Estimates for ideal, clean interfaces

crystal; functional; remark; W_sep [J m⁻²]
hexagonal close-packed osmium(101̄0) on a tetragonal silver indium sulfide (110) substrate; ML-r2SCAN+rVV10; this method failed a lab check: work of separation; 2.4
P63/mmc Dy(10-10) on Pm-3m PrHg(111); ML-r2SCAN+rVV10; -; 2.18
Hf(0001) on MoN-ended MoN(11−20) (δ-MoN structure); ML-r2SCAN+rVV10; this method has passed no lab check, and failed one on pairs that react; 4.67
face-centered cubic lead(100) on an orthorhombic germanium monosulfide (100) substrate; ML-r2SCAN+rVV10; this method failed a lab check: work of separation; 0.46
Fm-3m CoSi2(110) on Pnnm PtO2(010); ML-r2SCAN+rVV10; this method failed a lab check: work of separation; 4.24
tetragonal germanium dioxide (110) on a tetragonal cadmium germanium arsenide (101) substrate; ML-r2SCAN+rVV10; -; 0.68
cubic LiZn(110) on a hexagonal niobium diboride (101̄1) substrate; ML-r2SCAN+rVV10; -; 2.36
orthorhombic cobalt digermanide (110) on an orthorhombic ScAlN₂(010) [wurtzite (10-10)] substrate; ML-r2SCAN+rVV10; this method failed a lab check: work of separation; 2.04
β-MoTe₂(001) on an orthorhombic TcP₃(100) substrate; ML-r2SCAN+rVV10; this method failed a lab check: work of separation; 0.45
Fm-3m VH2(110) on Pnma IrGe(001); ML-r2SCAN+rVV10; -; 2.37
hexagonal titanium(101̄1) on a loellingite iron diarsenide (010) substrate; ML-r2SCAN+rVV10; this method failed a lab check: work of separation; 4.23
rhombohedral PdCoO₂(011̄2) on a cubic germanium telluride (100) substrate; ML-r2SCAN+rVV10; this method failed a lab check: work of separation; 1.08
cubic lanthanum phosphide (100) on an orthorhombic indium oxyfluoride (101) substrate; ML-r2SCAN+rVV10; -; 1.09
Pm-3m TiRe(100) on P63/mmc Hf(10-11); ML-r2SCAN+rVV10; -; 6.07
trigonal silicon ditelluride (0001) on a scheelite-type CaZnF₄(112) substrate; ML-r2SCAN+rVV10; this method failed a lab check: work of separation; 0.27
cubic vanadium nitride (100) on an orthorhombic perovskite barium titanate (100) substrate; ML-r2SCAN+rVV10; this method failed a lab check: work of separation; 2.74
Pm-3m NbO(100) on P63/mmc Hf3Al3C5(0001); ML-r2SCAN+rVV10; -; 2.84
hexagonal cadmium sulfide (0001)A on a rhombohedral zinc metagermanate (0001) substrate; ML-r2SCAN+rVV10; -; 0.63
gold(001)/Sn-terminated strontium stannate (010) interface; ML-r2SCAN+rVV10; this method failed a lab check: a work of adhesion's change between two substrates; 1.16
cubic Pd₃Sn(100) on a hexagonal BaAgP(101̄0) substrate; ML-r2SCAN+rVV10; this method failed a lab check: work of separation; 1.81
hexagonal carbon(0001) on a cubic HoTl(110) substrate; ML-r2SCAN+rVV10; -; 0.77
A15 Nb₃Au(100) on a polar orthorhombic zirconia(100) substrate; ML-r2SCAN+rVV10; this method failed a lab check: work of separation; 2.71
hexagonal neodymium(0001) on a tetragonal Nb₄O₅(100) substrate; ML-r2SCAN+rVV10; -; 3.05
orthorhombic Nb₂B₃(010) on a tetragonal niobium phosphide (101) substrate; ML-r2SCAN+rVV10; -; 4.03
tetragonal TaRu(110) on a tetragonal zinc germanium phosphide (100) substrate; ML-r2SCAN+rVV10; this method failed a lab check: work of separation; 2.85
NaCl-type terbium arsenide (100) on a cubic calcium telluride (100) substrate; ML-r2SCAN+rVV10; this method failed a lab check: work of separation; 0.5
tetragonal niobium arsenide (103) on a cubic YbHg(100) substrate; ML-r2SCAN+rVV10; -; 2.32
CuZn(110)/Zr-terminated zirconium diboride (0001) interface; ML-r2SCAN+rVV10; this method has passed no lab check, and failed one on pairs that react; 3.7
Fddd Ag2SO4(111) on C2/m Y2Si2O7(110); ML-r2SCAN+rVV10; -; 1.06
hexagonal rhenium(0001) on a body-centered cubic lithium(110) substrate; ML-r2SCAN+rVV10; -; 2.45
L12 trinickel silicide (111) on a hexagonal copper(II) sulfide (0001) substrate; ML-r2SCAN+rVV10; -; 1.99
cubic ruthenium aluminide (100) on a tetragonal CoPt(001) substrate; ML-r2SCAN+rVV10; -; 4.44